Machine-learning estimates, not calculations

Within estimated r2SCAN+rVV10, hexagonal LiPd(10-10) on a hexagonal ScB2(10-11) substrate is found to have an ideal work of separation (W_sep) of 2.9 J m-2.

tetragonal Ti5Te4(110) on a rhombohedral Y2C(0001) substrate was studied in estimated r2SCAN+rVV10, where its ideal work of separation (W_sep) equals 1.6 J m-2.